Estimates, from a fitted model

# ML-estimated lattice thermal conductivity [W/(m K)]; ML-estimated modulus of compression [GPa]
Ca5Ga2Sb6: 1.20, 44
NdP0.92Ta0.08Se4: 0.79, 34
Ag0.9InZn0.1O2: 4.15, 130
AgAs3Ti5: 4.93, 130
RuSb2Sc [Im-3]: 3.35, 110
TaCrSn: 4.40, 140
GeInSe3: 1.94, 38
Pr0.9Fe3.7Co0.3Sb12: 1.22, 90
SiSeO: 4.92, 20
Al2Se: 7.3, 56
Al6GeTe2: 4.80, 51
HfNiSb: 4.41, 130
CaZn2Bi2: 1.91, 47
CdFe2As2: 3.24, 74
Sn2SiAs3: 4.39, 61
Mo0.11W0.89Te2: 4.29, 35
Cd3Pt [P63/mmc]: 1.38, 100
Ca3GaP3: 2.45, 56
PdCuP: 1.40, 140
AgLuTe2: 0.80, 45
Te0.85Al0.15: 1.14, 21
Co6.65Mn0.35B3: 8.1, 240
FePdS3: 11.1, 48
Bi2Mn2Yb: 2.70, 39
CsEuSi0.4Ge0.6S4: 0.99, 27
YAs0.6P0.4: 8.5, 80
MgSnV2 [I-42d]: 8.7, 100
La0.42Eu0.58Au3: 1.04, 90
Nb0.816Li0.034CoSb: 4.05, 150
Zn1.12Fe1.88P: 4.54, 140
Ce0.91Fe4Sb11.93P0.04: 1.56, 90
NiP2Si: 18.1, 130